At the ML-DFT (r2SCAN) level, CoMnO3(OH) in Pmn21 (remark: without LO-TO splitting) shows a top optical phonon of 2835 cm⁻¹.
At the ML-DFT (r2SCAN) level, a Si2Pt3P(1 1 1) slab in P4332 shows an adsorption energy of O by r2SCAN of -0.79 eV.
According to ML-DFT (r2SCAN), the neutral O vacancy in C10H12O4 in I-42d (O-rich regime) has a defect formation energy of 3.22 eV.
At the ML-DFT (r2SCAN) level, Ir2Cu6O in P21/c shows a resistivity at 300 K of 27.2 μΩ cm.
According to ML-HSE06 + spin-orbit coupling, a GaAsP (P fraction 0.625)/AlGaAs (Al fraction 0.375) heterostructure, pseudomorphic on AlAs(110) (remark: this method failed a lab check) has a hole barrier from the first layer into the second of 0.04 eV.
At the ML-HSE06 + spin-orbit coupling level, an AlGaAs (Al fraction 0.125)/In0.1875Al0.25Ga0.5625As0.4375P0.5625 heterostructure, pseudomorphic on Al0.3125Ga0.6875As(001) (remark: this method failed a lab check) shows an electron barrier from the first layer into the second of 0.22 eV.
At the ML-r2SCAN+rVV10 level, bilayer SnI2 (remark: this method failed a lab check) shows a work of separation of 0.186 J/m².
According to ML-hybrid DFT (HSE06), non-crystalline Si0.62Sr0.34Sc0.04O1.64 (remark: a learned potential made the glass) has an estimated gap with tail states of 5.48 eV.